These calculated values have been blurred a little, so none is exact.

Entry for a Σ11(113) grain boundary in Ir with Si for its roomy atom: approximate r²SCAN segregation energy per point defect = about -0.16 eV.
The segregation energy per point defect obtained with approximate r²SCAN for a Σ = 9 (221) CSL boundary in tungsten (cell multiplied by 2) with S in place of the tightly packed W atom is about -3.19 eV.
According to approximate r2SCAN (VASP, on a learned potential's structure, coarse mesh), the segregation energy per point defect for a Σ27(115) CSL boundary in copper with interstitial S in void 1 and S substituted for the loosely packed Cu atom in the 2-fold cell equals about -1.21 eV.
The approximate HSE06 (Ansatz, on a learned potential's structure, mesh ang: 32) segregation energy per point defect for a (20-21) grain boundary in Ru with S in hole 1 and O for its roomy atom is -1.8 eV.
[approximate r2SCAN (Ansatz, on a learned potential's structure, mesh ang: 32)] The segregation energy per point defect for a (11-24) grain boundary in Ru with O in hole 2 is -1.22 eV.
The segregation energy per point defect obtained with approximate r2SCAN (VASP, on a learned potential's structure, cutoff ev: 450, mesh ang: 32) for a Σ5(210) boundary in copper modeled in a 2-fold cell with an interstitial oxygen impurity at site 2 is -0.8 eV.
[approximate LDA (Quantum ESPRESSO, on a learned potential's structure)] The segregation energy per point defect for a Σ5(210) grain boundary in molybdenum with sulfur segregated to interstitial site 1 is about -2.8 eV.
For the segregation energy per point defect of a Σ17(410) grain boundary in Ir, second form, with S in hole 1 and N for its roomy atom, in a 2-fold cell, approximate r²SCAN yields about -1.40 eV.
Next is a Σ27(115) grain boundary in Cu with O for its roomy atom, in a 3-fold cell, where approximate HSE06 (Ansatz, on a learned potential's structure, coarse mesh) puts the segregation energy per point defect at 0.21 eV.
Property: segregation energy per point defect; system: a Σ9(114) grain boundary in Ir with P in hole 1 and H in hole 3; approximate LDA (Quantum ESPRESSO, on a learned potential's structure, mesh ang: 32) value: -1.1 eV.
At the approximate r2SCAN (VASP, on a learned potential's structure, cutoff ev: 450, mesh ang: 32, semicore: True) level, the segregation energy per point defect for the S-decorated (11-21) grain boundary of Ru (interstitial site no. 1) is -0.86 eV.
For Cu Σ11(113) GB + S_i (site 2) + O_Cu (tight site) in a ×2 cell, the approximate r²SCAN segregation energy per point defect is about -0.1 eV.
When the Ru (11-22) GB + 2 C (interstitial, sites 2 and 3) is treated with approximate LDA (Quantum ESPRESSO, on a learned potential's structure), the segregation energy per point defect is about -1.36 eV.
